# Values estimated by a neural network (not first-principles results)

[ML-r2SCANh] Sc2CuTe2O10 (P3c1): static dielectric constant = 14.5
[ML-r2SCAN+rVV10] amorphous Ge50Te18Se32 (remark: a learned potential made the glass): Young's modulus (Y) = 30.1 GPa